# Learned estimates of DFT results for real and hypothetical materials (not first-principles results)

According to ML-r2SCAN+rVV10 with HSE06 band edges, Pm-3m TiRu(100)/P-3m1 magnesium iodide (0001) (remark: this method failed a lab check) has an electron barrier height of 0.57 eV.
According to ML-HSE06 + SOC, the junction between In0.6875Ga0.3125As0.5625P0.4375 and CdSSe (Se content 43.75%), strained to In0.375Al0.625As (001) (remark: this method failed a lab check) has a conduction band offset ΔEc (positive if lower in the first layer) of -0.15 eV.
At the ML-DFT-r2SCAN level, Sr6Ge5N2 (space group Pmmn) shows a plasma frequency of 1.88 eV.
At the ML-DFT-r2SCAN level, AuSn/O-terminated diamond(100) shows an interface energy per unit area of -1.43 J/m^2.
According to ML-DFT-r2SCAN, Ag3In/aluminum arsenide (110) has an interface energy per unit area of 0.84 J/m^2.
At the ML-DFT-r2SCAN level, CsZn2(BO3)F2 (space group R32) shows a valence-band hole effective mass of 2.83 m0.
At the ML-r2SCAN with HSE06's shift level, a-Al–Sb–Te (10 at.% Al, 36 at.% Sb and 54 at.% Te) (remark: a learned potential made the glass; this method failed a lab check) shows an estimated Eg (Tauc) of 0.77 eV.
According to ML-DFT-r2SCAN, nickel disilicide/α-Ga2O3(0001) has an interface energy per unit area of -0.67 J/m^2.
According to ML-DFT-r2SCAN, LaNbO4 (space group P21) (remark: without LO-TO splitting) has a highest phonon wavenumber at q = 0 (without LO–TO splitting) of 842 cm⁻¹.
According to ML-DFT-r2SCAN, HfOs/Cd2SeTe(001) has an interface energy per unit area of 0.61 J/m^2.
At the ML-DFT-r2SCAN level, MgBe2S3 (space group Cc) (remark: without LO-TO splitting) shows a highest phonon wavenumber at q = 0 (without LO–TO splitting) of 566 cm⁻¹.
According to ML-r2SCAN+rVV10, ML tungsten diselenide/HfSiS has an unrelaxed W_sep of 0.30 J/m^2.
At the ML-G0W0 with spin-orbit coupling level, Rb2AgCl7 (space group C2/m) shows an estimated E_gap of 2.40 eV.
According to ML-r2SCAN+rVV10 with HSE06 band edges, ML MoSi2N4/zirconium silicon sulfide (remark: this method failed a lab check) has an electron barrier height of 1.26 eV.
According to ML-DFT-r2SCAN, CaAg2Ge (space group Pnma) has a formation energy per atom of -0.35 eV/atom.
According to ML-r2SCAN with HSE06 band edges, the Sc vacancy in ScGa3O6 (space group Ia-3) (remark: further charges may be stable) has a (+/0) thermodynamic transition level above the valence band edge of 1.49 eV.
According to ML-r2SCAN+rVV10 with HSE06 band edges, tantalum(110) on zinc fluoride (110) has an electron barrier height of 1.39 eV.
At the ML-r2SCAN with HSE06 band edges level, ScAg4/silicon(100), with interfacial S (remark: this method failed a lab check) shows an electron barrier height of 0.19 eV.
According to ML-r2SCAN+rVV10, a-Si0.74Y0.16Al0.1Ox (remark: a learned potential made the glass) has an E_form of -3.12 eV/atom.
At the ML-DFT-r2SCAN level, ZrRh4Fe (010) (space group Cmmm) shows a surface formation energy of 2.22 J/m^2.
At the ML-HSE06 + SOC level, the junction between InAsP (P content 50%) and In0.0625Al0.9375As0.25Sb0.75, strained to In0.375Al0.625As (001) (remark: this method failed a lab check) shows a conduction band offset ΔEc (positive if lower in the first layer) of 0.74 eV.
According to ML-DFT-r2SCAN, a solid solution of aluminum in tantalum at a temperature of 500 K has a ΔG_seg (bulk → GB) of -0.61 eV.
At the ML-r2SCAN+rVV10 with HSE06 band edges level, I222 Ag2BaSnSe4(001) covered by P63/mmc tungsten diselenide (0001) shows a valence band offset ΔEv (positive if lower in the substrate) of -0.29 eV.
At the ML-r2SCAN+rVV10 with HSE06 band edges level, P63/mmc Ta2GaC(0001)/P-4m2 InGaAs2(100) [zincblende (110)], lattice match 4 (remark: this method failed a lab check) shows an electron barrier height of -0.22 eV.
At the ML-DFT-r2SCAN level, Tl4TiO4 (space group P-1) shows a static dielectric constant of 20.9.
According to ML-DFT-r2SCAN, Pd8AsP2 (space group P-31m) has a formation energy per atom of -0.45 eV/atom.
According to ML-r2SCAN+rVV10, amorphous Ge20Co9In11Se60 (remark: a learned potential made the glass) has a tensile modulus of 25.3 GPa.
According to ML-DFT-r2SCAN, ScVO4 (100) (space group I-4) has a surface formation energy of 0.52 J/m^2.
According to ML-DFT-PBEsol, Mn2Hf3 (space group P-3m1) has a B0 of 143 GPa.
According to an ML model of a dielectric-dependent hybrid + SOC, the junction between La0.5Y0.5Al0.5In0.5O3 and silver niobate, strained to PbZr0.5Ti0.5O3 (001) (remark: this method failed a lab check) has a valence band offset ΔEv (positive if lower in the second layer) of -0.97 eV.
According to ML-r2SCAN+rVV10, SnSb2Te4 (space group Cmcm) has a formation energy per atom of -0.13 eV/atom.
At the ML-r2SCAN+rVV10 with HSE06 band edges level, cobalt aluminide (110) on scandium nitride (001) shows an electron barrier height of -0.11 eV.